Properties predicted by machine learning for materials that may not exist (not first-principles results):

[ML-r²SCAN] Ca2In3Zn (space group Pmm2): wavelength at the reflectance minimum = 439 nm